Properties predicted by machine learning for real and hypothetical materials:

formula & symmetry & system & method & remark & result \\
\hline
monoclinic yttrium oxide (Y$_{2}$O$_{3}$) & C2/m & Ca$_\text{Y}$, in the growth that favours it most & ML-r²SCAN with HSE06 band edges & further charges may be stable & defect formation energy with E$_{F}$ halfway between the VBM and CBM -0.32 eV \\
rhombohedral hafnium diselenide (HfSe$_{2}$) & R$\bar{3}$m & Ti$_\text{Hf}$, in the growth that favours it most & ML-r²SCAN+rVV10 with HSE06 band edges & further charges may be stable & defect formation energy with E$_{F}$ halfway between the VBM and CBM 0.33 eV \\
monoclinic As3 Sb1 Se6 & P2$_{1}$/m & As$_\text{i}$, in the growth that favours it most & ML-r²SCAN+rVV10 with HSE06 band edges & further charges may be stable & defect formation energy with E$_{F}$ halfway between the VBM and CBM 1.01 eV \\
BaTi5O11 & P21/c & Rb on Ba's site & an ML model of the study of a defect (r²SCAN, against HSE06's band edges) & further charges may be stable & defect formation energy E$_{f}$ (E$_{F}$ at midgap, most favorable chemical potentials) 0.70 eV \\
orthorhombic platinum disulfide (PtS$_{2}$) & Pnma & H$_\text{i}$, in the growth that favours it most & ML-r²SCAN with HSE06 band edges & further charges may be stable & defect formation energy with E$_{F}$ halfway between the VBM and CBM 1.15 eV \\
monoclinic Ge1 P4 S7 & P2$_{1}$/m & Se$_\text{P}$, in the growth that favours it most & ML-r²SCAN+rVV10 with HSE06 band edges & further charges may be stable & defect formation energy with E$_{F}$ halfway between the VBM and CBM 1.25 eV \\
monoclinic N4 Si1 Sn1 Zn2 & Pc & B$_\text{Si}$ & an ML model of the study of a defect (r²SCAN+rVV10, against HSE06's band edges, with one trapped carrier's self-interaction removed) & further charges may be stable & defect formation energy E$_{f}$ (E$_{F}$ at midgap, most favorable chemical potentials) 2.08 eV \\
rhombohedral yttrium indium oxide (YInO$_{3}$) & R3c & Zr$_\text{Y}$, in the growth that favours it most & ML-r²SCAN with HSE06 band edges & further charges may be stable & defect formation energy with E$_{F}$ halfway between the VBM and CBM -0.87 eV \\
Ba2ZnSiSe2S2 & C2 & S on Se's site, in the growth that favours it most & ML-r²SCAN with HSE06 band edges & further charges may be stable & defect formation energy with E$_{F}$ halfway between the VBM and CBM 0.04 eV \\
Cd2OTe & I-42d & interstitial H & an ML model of the study of a defect (r²SCAN, against HSE06's band edges) & further charges may be stable & defect formation energy E$_{f}$ (E$_{F}$ at midgap, most favorable chemical potentials) -0.01 eV \\
monoclinic Ga3 N4 Sc1 & Cm & Mg$_\text{Sc}$, in the growth that favours it most & ML-r²SCAN with HSE06 band edges & further charges may be stable & defect formation energy with E$_{F}$ halfway between the VBM and CBM -0.03 eV \\
tetragonal Ag1 Cu1 Hg1 S4 Si1 & I$\bar{4}$ & Mg$_\text{Cu}$, in the growth that favours it most & ML-r²SCAN with HSE06 band edges & further charges may be stable & defect formation energy with E$_{F}$ halfway between the VBM and CBM 0.27 eV \\
trigonal Ba1 Ca2 Se3 & P$\bar{3}$m1 & Ca$_\text{Ba}$, in the growth that favours it most & ML-r²SCAN+rVV10 with HSE06 band edges & further charges may be stable & defect formation energy with E$_{F}$ halfway between the VBM and CBM -0.08 eV \\
MgZn7C8N16 & P21 & Te on N's site, in the growth that favours it most & ML-r²SCAN with HSE06 band edges & further charges may be stable & defect formation energy with E$_{F}$ halfway between the VBM and CBM 3.78 eV \\
orthorhombic Hg1 Se4 Zn3 & Pmn2$_{1}$ & Cu$_\text{Zn}$ & an ML model of the study of a defect (r²SCAN+rVV10, against HSE06's band edges, with one trapped carrier's self-interaction removed) & further charges may be stable & defect formation energy E$_{f}$ (E$_{F}$ at midgap, most favorable chemical potentials) 0.25 eV \\
orthorhombic Cu1 Ga1 Se1 Te1 & I2$_{1}$2$_{1}$2$_{1}$ & Ge$_\text{Te}$ & an ML model of the study of a defect (r²SCAN+rVV10, against HSE06's band edges) & further charges may be stable & defect formation energy E$_{f}$ (E$_{F}$ at midgap, most favorable chemical potentials) 1.37 eV \\
Cu2ScAlCr8S16 & P-4m2 & interstitial O & an ML model of the study of a defect (r²SCAN, against HSE06's band edges) & further charges may be stable & defect formation energy E$_{f}$ (E$_{F}$ at midgap, most favorable chemical potentials) 2.42 eV \\
trigonal Mg4 O9 Ta2 & P$\bar{3}$c1 & H$_\text{i}$ & an ML model of the study of a defect (r²SCAN, against HSE06's band edges, with one trapped carrier's self-interaction removed) & further charges may be stable & defect formation energy E$_{f}$ (E$_{F}$ at midgap, most favorable chemical potentials) 0.91 eV \\
Cs2Rb3KTa2O8 & R3 & Ba on Rb's site, in the growth that favours it most & ML-r²SCAN with HSE06 band edges & further charges may be stable & defect formation energy with E$_{F}$ halfway between the VBM and CBM -0.85 eV \\
Tb3CuSiSe7 & P63 & Pr on Tb's site, in the growth that favours it most & ML-r²SCAN with HSE06 band edges & further charges may be stable & defect formation energy with E$_{F}$ halfway between the VBM and CBM -0.01 eV \\
CuMg2GaSe4 & I-42m & Pm on Cu's site, in the growth that favours it most & ML-r²SCAN with HSE06 band edges & further charges may be stable & defect formation energy with E$_{F}$ halfway between the VBM and CBM 2.46 eV \\
rhombohedral Bi1 O6 Y3 & R$\bar{3}$ & Zr$_\text{Y}$ & an ML model of the study of a defect (r²SCAN, against HSE06's band edges) & further charges may be stable & defect formation energy E$_{f}$ (E$_{F}$ at midgap, most favorable chemical potentials) 1.30 eV \\
tetragonal Li6 Mn1 S4 & P4$_{2}$/nmc & S$_\text{Mn}$, in the growth that favours it most & ML-r²SCAN with HSE06 band edges & further charges may be stable & defect formation energy with E$_{F}$ halfway between the VBM and CBM 1.92 eV \\
monoclinic As2 S2 Se1 & P2$_{1}$/c & H$_\text{i}$, in the growth that favours it most & ML-r²SCAN+rVV10 with HSE06 band edges & further charges may be stable & defect formation energy with E$_{F}$ halfway between the VBM and CBM 1.22 eV \\
monoclinic Au3 Ge1 P7 & P2$_{1}$/m & V$_\text{Au}$, in the growth that favours it most & ML-r²SCAN with HSE06 band edges & further charges may be stable & defect formation energy with E$_{F}$ halfway between the VBM and CBM 0.31 eV \\
CuHg2AlS4 & Pmn21 & Al on Cu's site, in the growth that favours it most & ML-r²SCAN with HSE06 band edges & further charges may be stable & defect formation energy with E$_{F}$ halfway between the VBM and CBM 0.26 eV \\
rhombohedral hafnium oxide (HfO$_{2}$) & R$\bar{3}$m & Nb$_\text{Hf}$, in the growth that favours it most & ML-r²SCAN+rVV10 with HSE06 band edges & further charges may be stable & defect formation energy with E$_{F}$ halfway between the VBM and CBM 0.48 eV \\
cubic Bi12 O20 Sn1 & I23 & Pb$_\text{Bi}$ & an ML model of the study of a defect (r²SCAN, against HSE06's band edges) & further charges may be stable & defect formation energy E$_{f}$ (E$_{F}$ at midgap, most favorable chemical potentials) 0.31 eV \\
y-yttrium disilicate & - & S$_\text{i}$, in the growth that favours it most & ML-r²SCAN with HSE06 band edges & further charges may be stable & defect formation energy with E$_{F}$ halfway between the VBM and CBM 3.46 eV \\
trigonal Cr1 Li1 Te2 & P$\bar{3}$m1 & V$_\text{Te}$, in the growth that favours it most & ML-r²SCAN with HSE06 band edges & further charges may be stable & defect formation energy with E$_{F}$ halfway between the VBM and CBM 1.76 eV \\
rhombohedral Cd5 S4 Se1 & R3m & N$_\text{Se}$, in the growth that favours it most & ML-r²SCAN+rVV10 with HSE06 band edges & further charges may be stable & defect formation energy with E$_{F}$ halfway between the VBM and CBM 2.78 eV \\
cubic hafnium oxysulfide (HfOS) & P2$_{1}$3 & F$_\text{O}$, in the growth that favours it most & ML-r²SCAN with HSE06 band edges & further charges may be stable & defect formation energy with E$_{F}$ halfway between the VBM and CBM -0.18 eV \\